Machine-learning estimates, not calculations

| Compound | Space group | System | Method | Remark | Result |
|---|---|---|---|---|---|
| alpha-Al2O3 | R-3c | C on O's site next to interstitial vanadium (V, which isn't a vacancy) | estimated HSE06 | shallow levels aren't counted | transition level ε(−1/0) measured from the VBM 5.66 eV |
| 4H-SiC | - | Cl on Si's site next to P on C's site | ML-HSE06 | shallow levels aren't counted | +1/0 charge-state transition energy above the VBM 1.95 eV |
| monoclinic Ga2O3 | - | Fe_Ga-Mn_Ga pair | ML-HSE06 | shallow levels aren't counted | transition level for 0/-1 relative to the VBM 2.72 eV |
| monoclinic HfO2 | P21/c | La_Hf-Na_Hf pair | ML-estimated HSE06 | shallow levels aren't counted | 0/-1 thermodynamic level (from VBM) 0.85 eV |
| wurtzite AlN | - | complex of an As_N substitution and an extra, interstitial hydrogen atom | estimated HSE06 | shallow levels aren't counted | energy of the +3/+2 transition above the valence band top 0.26 eV |
| β-Si3N4 | - | nearest-neighbor pair of the Si vacancy and Li at a Si site | surrogate HSE06 | shallow levels aren't counted | transition level above valence band (+1/0) 0.54 eV |
| zinc-blende GaAs | F-43m | Be on the Ga site paired with an extra, interstitial F atom | ML-HSE06 | shallow levels aren't counted | transition level above valence band (0/-2) 0.72 eV |
| monoclinic ZrO2 | - | interstitial Mn directly beside B on the Zr sublattice | surrogate HSE06 | shallow levels aren't counted | transition level above valence band (0/-1) 3.97 eV |
| HfZrO4 | Pc | Ca_Hf-Ge_Hf complex, an ordered alloy | ML-predicted HSE06 | shallow levels aren't counted | transition level above valence band (-2/-4) 4.55 eV |
| Si-I | - | Sn_Si substitutional defect in the first coordination shell of the Fe_i defect | estimated HSE06 | shallow levels aren't counted | thermodynamic charge transition level (+1/0) from the valence band 0.79 eV |